# Predictions of a model fitted to DFT for possibly hypothetical materials (not simulated directly)

- Ta$_3$Sb on a Ge (110) substrate: ML-r2SCAN with HSE06 band edges (remark: this method failed a lab check) electron barrier height 0.56 eV